Output of a DFT surrogate for known or invented materials (not calculations):

When Ti3Cu4 deposited on SiGe (001) is calculated with ML-r²SCAN, the interface energy is -0.35 J/m².

When TaSn2 on AlN(000-1) is calculated with ML-r²SCAN, the interface energy is 2.06 J/m².

When NbRh3 deposited on c-BN (001) is calculated with ML-r²SCAN, the interface energy is 4.21 J/m².

When PtGe2 deposited on AlN (000-1) is calculated with ML-r²SCAN, the interface energy is 1.77 J/m².

We ran ML-r²SCAN on Zr2Si deposited on H-terminated diamond (110) and found that its interface energy is 1.16 J/m².

When Ni3B on 4H-SiC(0001) is calculated with ML-r²SCAN, the interface energy is 1.46 J/m².

We ran ML-r²SCAN on TaPt2 on Si(110), with segregated Y and found that its interface energy is -0.19 J/m².

We ran ML-r²SCAN on Tl deposited on c-BN (110) and found that its interface energy is 3.49 J/m².

When PdSn3 deposited on Si (001), with interfacial Pd is calculated with ML-r²SCAN, the interface energy is 0.49 J/m².

We ran ML-r²SCAN on CaAu5 deposited on Ga2AsSb (110) and found that its interface energy is 0.14 J/m².

We ran ML-r²SCAN on TaB deposited on InAs (001) and found that its interface energy is 1.87 J/m².

We ran ML-r²SCAN on Ca3Au deposited on 4H-SiC (000-1) and found that its interface energy is 1.35 J/m².